Surrogate-model predictions

Compound; Symmetry; Case; Theory; Remark; Result
4H-SiC; -; O-Te pair (O_C–Te_C); ML-predicted HSE06 hybrid DFT; shallow levels aren't counted; transition level above valence band (+4/+2) 0.78 eV
m-ZrO2; -; Ca-In pair (Ca_Zr–In_Zr); ML-HSE06 hybrid DFT; -; binding energy (positive if they attract) (Ca_Zr(0) + In_Zr(-1) → Ca_Zr–In_Zr(-1)) 0.57 eV
alpha-Al2O3; R-3c; Se-Y pair (Se_O–Y_Al); ML-estimated HSE06 hybrid DFT; -; binding energy (positive if they attract) (Se_O(+3) + Y_Al(+1) → Se_O–Y_Al(+4)) 0.77 eV
monoclinic HfO2; P21/c; vacancy of Hf next to interstitial O; ML-estimated HSE06 hybrid DFT; -; binding energy (positive if they attract) (v_Hf(0) + O_i(0) → v_Hf–O_i(0)) 1.94 eV
rutile GeO2; -; Mo_i diffusion, +6 charge state; surrogate r2SCAN meta-GGA; -; migration barrier 1.74 eV
zinc-blende GaP; F-43m; Na-Zr pair (Na_Ga–Zr_Ga); estimated HSE06 hybrid DFT; -; binding energy (positive if they attract) (Na_Ga(-1) + Zr_Ga(+1) → Na_Ga–Zr_Ga(0)) 0.57 eV
diamond-cubic C; -; V_C-mediated W_C diffusion, -1 charge state; ML-estimated r2SCAN meta-GGA; -; migration barrier 7.49 eV
zinc-blende BN; -; Ta-Cu pair (Ta_B–Cu_i); ML-predicted HSE06 hybrid DFT; -; binding energy (positive if they attract) (between neutral defects) 2.22 eV